Surrogate-model predictions

We ran surrogate r²SCAN+rVV10 on cubic NdCd(110) on a tetragonal CuGaSe$_2$(110) substrate (remark: this method failed a lab check: work of separation) and found that its ideal work of separation (W$_{sep}$) is 1.82 J/m2.
We ran surrogate r²SCAN+rVV10 on Pm-3m ScPt(110) on P42/mnm ZnF2(101) (remark: this method failed a lab check: work of separation) and found that its ideal work of separation (W$_{sep}$) is 1.84 J/m2.
When Pt(111) on Mo-ended Mo2B(001) (CuAl2 structure) is calculated with surrogate r²SCAN+rVV10 (remark: this method has passed no lab check, and failed one on pairs that react), the separation work is 5.8 J/m2.
We ran surrogate r²SCAN+rVV10 on Fm-3m Pt(100) on Pnma Sr3SiO(010) (remark: this method failed a lab check: work of separation) and found that its ideal work of separation (W$_{sep}$) is 2.28 J/m2.
When cubic MgS(100) on an orthorhombic SrSnO$_3$(010) substrate is calculated with surrogate r²SCAN+rVV10, the ideal work of separation (W$_{sep}$) is 0.92 J/m2.
We ran surrogate r²SCAN+rVV10 on C2/c Cu6Sn5(001) on R-3m KLaO2(10-14) (remark: this method failed a lab check: work of separation) and found that its ideal work of separation (W$_{sep}$) is 0.85 J/m2.
We ran surrogate r²SCAN+rVV10 on Bi(0001) on top of YTaO$_4$(010) (M′-fergusonite structure) (remark: this method failed a lab check: a work of adhesion's change between two substrates) and found that its separation work is 0.36 J/m2.
When Pm-3m VIr3(100) on Fm-3m BaO(100) is calculated with surrogate r²SCAN+rVV10 (remark: this method failed a lab check: work of separation), the ideal work of separation (W$_{sep}$) is 2.13 J/m2.
We ran surrogate r²SCAN+rVV10 on orthorhombic Ni$_2$Si(101) on a tetragonal GeO$_2$(100) substrate (remark: this method failed a lab check: work of separation) and found that its ideal work of separation (W$_{sep}$) is 1.34 J/m2.
When cubic Na(110) on a tetragonal Pr$_2$O$_2$Te(101) substrate is calculated with surrogate r²SCAN+rVV10 (remark: this method failed a lab check: work of separation), the ideal work of separation (W$_{sep}$) is 0.57 J/m2.
We ran surrogate r²SCAN+rVV10 on tetragonal CdAs$_2$(100) on a tetragonal Ba$_4$Sb$_2$O(101) substrate and found that its ideal work of separation (W$_{sep}$) is 1.02 J/m2.
When trigonal CaMg$_2$N$_2$(0001) on a tetragonal HfO$_2$(101) substrate is calculated with surrogate r²SCAN+rVV10, the ideal work of separation (W$_{sep}$) is 1.84 J/m2.
When P63/mcm Y5Ge3(0001) on Pm-3m NiAl(110) is calculated with surrogate r²SCAN+rVV10, the ideal work of separation (W$_{sep}$) is 2.36 J/m2.
When Pnma PdSi(101) on P212121 GeF2(011) is calculated with surrogate r²SCAN+rVV10 (remark: this method failed a lab check: work of separation), the ideal work of separation (W$_{sep}$) is 0.55 J/m2.
When trigonal Se(10$\bar{1}$0) on a cubic AlAs(110) substrate is calculated with surrogate r²SCAN+rVV10, the ideal work of separation (W$_{sep}$) is 0.58 J/m2.
When orthorhombic Pd$_3$B(110) on a rhombohedral HgIn(01$\bar{1}$2) substrate is calculated with surrogate r²SCAN+rVV10, the ideal work of separation (W$_{sep}$) is 2.23 J/m2.
When orthorhombic Zr$_3$AlN(021) on a cubic LaPb$_3$(100) substrate is calculated with surrogate r²SCAN+rVV10, the ideal work of separation (W$_{sep}$) is 2.27 J/m2.
When cubic YB$_{12}$(111) on a rhombohedral La$_2$GeI$_2$(0001) substrate is calculated with surrogate r²SCAN+rVV10 (remark: this method failed a lab check: work of separation), the ideal work of separation (W$_{sep}$) is 0.3 J/m2.
When cubic PrPt$_2$(100) on an orthorhombic SrNbO$_3$(010) substrate is calculated with surrogate r²SCAN+rVV10, the ideal work of separation (W$_{sep}$) is 2.94 J/m2.
When tetragonal TaO$_2$(101) on an orthorhombic BiNbO$_4$(100) substrate is calculated with surrogate r²SCAN+rVV10 (remark: this method failed a lab check: work of separation), the ideal work of separation (W$_{sep}$) is 2.11 J/m2.
We ran surrogate r²SCAN+rVV10 on Cr(110) on N-ended MoN(11−20) (δ-MoN structure) (remark: this method has passed no lab check, and failed one on pairs that react) and found that its separation work is 3.36 J/m2.
When tetragonal NbRu(101) on a rhombohedral LiTaO$_3$(11$\bar{2}$0) substrate is calculated with surrogate r²SCAN+rVV10 (remark: this method failed a lab check: work of separation), the ideal work of separation (W$_{sep}$) is 2.73 J/m2.
When P63/mmc VP(10-10) on I-42m Ag2ZnSnS4(001) is calculated with surrogate r²SCAN+rVV10 (remark: this method failed a lab check: work of separation), the ideal work of separation (W$_{sep}$) is 0.71 J/m2.
When cubic VRh$_3$(111) on a trigonal CaI$_2$(0001) substrate is calculated with surrogate r²SCAN+rVV10 (remark: this method failed a lab check: work of separation), the ideal work of separation (W$_{sep}$) is 0.41 J/m2.